* Ba4Bi3O11 (space group Amm2, #38): ML-DFT (r2SCAN) reflectivity for light of wavelength 550 nm 16.7 %
* Sr2Rh2Au (space group Immm): ML-DFT (r2SCAN) reflectivity for light of wavelength 550 nm 48.7 %
* SrMgAu2Sn (space group I-4m2, #119): ML-DFT (r2SCAN) reflectivity for light of wavelength 550 nm 62.3 %
* TaVSbTe6 (space group P-1, #2): ML-r2SCAN+rVV10 reflectivity for light of wavelength 550 nm 41.0 %